crystal & symmetry & case & functional & result \\
\hline
SnSiS4 & P3m1 & at 300 K & ML-DFT (r2SCAN) & isotopically pure lattice thermal conductivity 10.5 W/(m K) \\
Li2 Mg1 S3 Se1 Sn1 & P2$_{1}$ & temperature: 300 & ML-DFT (r2SCAN) & mean lattice thermal conductivity with one isotope of each element at 300 K by the Boltzmann equation in r2SCAN 5.9 W/(m K) \\
AgPb2WO6 & P1 & at 300 K & ML-DFT (r2SCAN) & isotopically pure lattice thermal conductivity 1.03 W/(m K) \\
Cu1 Mg1 S3 Sc1 & P2$_{1}$/m & temperature: 300 K & ML-DFT (r2SCAN) & isotopically pure lattice thermal conductivity 2.40 W/(m K) \\
AlIn4As2P3 & C2221 & at 300 K & ML-DFT (r2SCAN) & isotopically pure lattice thermal conductivity 22.5 W/(m K) \\
Nb2 O7 Ti1 & P1 & - & ML-DFT (r2SCAN) & mean lattice thermal conductivity with one isotope of each element at 300 K by the Boltzmann equation in r2SCAN 4.3 W/(m K) \\
Bi4 Ca1 Mg5 & P$\bar{3}$m1 & temperature: 300 K & ML-r2SCAN+rVV10 & isotopically pure lattice thermal conductivity 1.38 W/(m K) \\
Ga4 In1 S8 Sc1 & P2$_{1}$2$_{1}$2$_{1}$ & - & ML-DFT (r2SCAN) & mean lattice thermal conductivity with one isotope of each element at 300 K by the Boltzmann equation in r2SCAN 0.79 W/(m K) \\
LaAlP2 & I-42d & temperature: 300 & ML-r2SCAN+rVV10 & mean lattice thermal conductivity with one isotope of each element at 300 K by the Boltzmann equation in r2SCAN 3.00 W/(m K) \\
Ba1 Fe2 Se4 & C2/m & - & ML-r2SCAN+rVV10 & mean lattice thermal conductivity with one isotope of each element at 300 K by the Boltzmann equation in r2SCAN 1.16 W/(m K) \\
Ca6 N2 Te3 & I4/mmm & temperature: 300 K & ML-r2SCAN+rVV10 & isotopically pure lattice thermal conductivity 3.3 W/(m K) \\
sanbornite (BaSi$_{2}$O$_{5}$) & - & temperature: 300 K & ML-DFT (r2SCAN) & isotopically pure lattice thermal conductivity 2.47 W/(m K) \\
K1 O2 Sc1 & R$\bar{3}$m & temperature: 300 K & ML-DFT (r2SCAN) & isotopically pure lattice thermal conductivity 10.6 W/(m K) \\
MgSi2B12 & P-1 & at 300 K & ML-DFT (r2SCAN) & isotopically pure lattice thermal conductivity 23.1 W/(m K) \\
Be2 S4 Si1 & I$\bar{4}$2m & - & ML-r2SCAN+rVV10 & mean lattice thermal conductivity with one isotope of each element at 300 K by the Boltzmann equation in r2SCAN 35 W/(m K) \\
TlN3O8 & Cc & at 300 K & ML-DFT (r2SCAN) & isotopically pure lattice thermal conductivity 0.52 W/(m K) \\
Ba1 Ce1 K2 Se4 & P2/m & temperature: 300 K & ML-DFT (r2SCAN) & isotopically pure lattice thermal conductivity 2.11 W/(m K) \\
Pd1 Se8 Sn3 & R$\bar{3}$ & temperature: 300 & ML-r2SCAN+rVV10 & mean lattice thermal conductivity with one isotope of each element at 300 K by the Boltzmann equation in r2SCAN 6.6 W/(m K) \\
Ca1 F6 Li1 Rh1 & P$\bar{3}$1c & temperature: 300 K & ML-r2SCAN+U & isotopically pure lattice thermal conductivity 3.6 W/(m K) \\
Au4 Sn4 Th3 & I$\bar{4}$2m & temperature: 300 & ML-DFT (r2SCAN) & mean lattice thermal conductivity with one isotope of each element at 300 K by the Boltzmann equation in r2SCAN 2.64 W/(m K) \\
ordered In$_{0.75}$Al$_{0.25}$Sb & I$\bar{4}$2m & - & ML-r2SCAN+rVV10 & mean lattice thermal conductivity with one isotope of each element at 300 K by the Boltzmann equation in r2SCAN 11.8 W/(m K) \\
Mg4 Ni2 O12 Sn3 & P1 & temperature: 300 K & ML-r2SCAN+U & isotopically pure lattice thermal conductivity 12.9 W/(m K) \\
Sr3CaGe4Se8O4 & C2/c & at 300 K & ML-DFT (r2SCAN) & isotopically pure lattice thermal conductivity 0.72 W/(m K) \\
Co1 Hg1 O2 Se2 Sr2 & P3m1 & temperature: 300 K & ML-DFT (r2SCAN) & isotopically pure lattice thermal conductivity 2.46 W/(m K) \\